To the reader: each result here is what a machine-learned model estimates the named functional would give, not a calculation or measurement. Some random noise has been added.

The estimated r²SCAN value of the segregation energy for Ta at an interstitial site at the interface that Ge (001) forms with ZrGa2 (remark: an idealized interface) is -3.74 eV.
The estimated r²SCAN functional places the best-site segregation energy for an interface between Ta2B and Si (001) containing a single Pd interstitial (remark: an idealized interface) at -1.8 eV.
System: substitutional In on the Si site at the interface between Cr3Si and Si (001) (remark: an idealized interface); functional: estimated r²SCAN; segregation energy (negative when the best interface site is more stable than a site inside the semiconductor): -0.9 eV.
The best-site segregation energy for interstitial vanadium where Ga (α-gallium) meets Si (111) (remark: an idealized interface), according to estimated r²SCAN, is -1.6 eV.
Estimated r²SCAN segregation energy for an extra Cr atom between lattice sites at an interface site in the Sr/Si (110) stack (remark: an idealized interface): -1.63 eV.
The value we adopt for the estimated r²SCAN minimum segregation energy (interface minus semiconductor interior, at the most favourable site) of the As-on-Si substitution at the buried interface of Yb3Si5 (AlB2 type with ordered vacancies)-covered SiGe (001) (remark: an idealized interface) is -2.1 eV.
With estimated r²SCAN, the best-site segregation energy (interface minus semiconductor interior) for an extra Ru atom between lattice sites located at the Si (001)/BaSi6 boundary (remark: an idealized interface) is -0.86 eV.
Estimated r²SCAN predicts the dopant segregation energy for an interface between V5Si3 (relaxed from COD 1539602) and SiGe (110) containing a single Al atom replacing Si (remark: an idealized interface) to be -1.3 eV.
Evaluating the segregation energy per atom (most stable interface position minus a position inside the semiconductor) for Pd at an interstitial site at the interface that Si (110) forms with PdSn3 (remark: an idealized interface) with estimated r²SCAN gives about -1.8 eV.
When an interface between ReSi and Si (111) containing an interstitial Pd atom (remark: an idealized interface) is treated with estimated r²SCAN, the segregation energy (negative when the best interface site is more stable than a site inside the semiconductor) is about -1.42 eV.
Density functional theory with estimated r²SCAN puts the segregation energy (energy change on moving the dopant from inside the semiconductor to its most stable interface site) for S substituting for Si at the interface that Si (001) forms with LaZn (relaxed from COD 9008827) (remark: an idealized interface) at -3.55 eV.
The estimated r²SCAN number for the interfacial segregation energy of one Se atom in place of a host Si atom at the boundary between Si (110) and a film of HfOs (relaxed from COD 1523505) (remark: an idealized interface) is about -1.71 eV.
Our estimated r²SCAN estimate of the interfacial segregation energy (energy at the preferred interface site, taking the semiconductor interior as zero) for the H interstitial at the interface between Mo2C and Si (110) (remark: an idealized interface) is about -1.2 eV.
Applied to the Ru_i defect at an interface site in the RhGe/Si (001) stack (remark: an idealized interface), estimated r²SCAN gives the interface segregation energy as -2.23 eV.
System: an interface between a-Al2Ti2O7 and Si (001) containing the Ag interstitial (remark: an idealized interface; a learned potential made the glass); functional: estimated r²SCAN; solute segregation energy (energy with the dopant at its preferred interface site less that with it in the semiconductor): -1.1 eV.
At the estimated r²SCAN level, the interfacial segregation energy for the As_Si substitutional defect at the buried interface of Mg2La (relaxed from COD 2206344)-covered Si (111) (remark: an idealized interface) is -1.8 eV.
Property: best-site segregation energy; system: the N_Ge substitutional defect at the interface of Lu3Si5 on Ge (111) (remark: an idealized interface); estimated r²SCAN value: -4.1 eV.
